* 1L-SnSe/RhTe₂: ML-r2SCAN+rVV10 energy per unit area to separate the interface into unrelaxed slabs 0.43 J/m2
* monolayer WSSe (Se side down) on Rh(110): ML-r2SCAN+rVV10 energy per unit area to separate the interface into unrelaxed slabs 1.41 J/m2
* 1L-antimonene/HfSiS: ML-r2SCAN+rVV10 energy per unit area to separate the interface into unrelaxed slabs 0.28 J/m2
* 1L-Bi₂Se₃/NiAl(110): ML-r2SCAN+rVV10 energy per unit area to separate the interface into unrelaxed slabs 1.56 J/m2